Values estimated by a neural network for known or invented materials.

Q: What does ML-r²SCAN give for NiTi$_2$O$_6$ (P4$_2$/mnm, tetragonal)?
A: The ΔE$_f$ is -2.41 eV per atom.

Q: What does ML-r2SCAN+rVV10 give for Cr(110) on rock salt-structured LiCl(001) (remark: this method failed a lab check)?
A: The ideal work of separation (W$_{sep}$) is 0.47 J m⁻².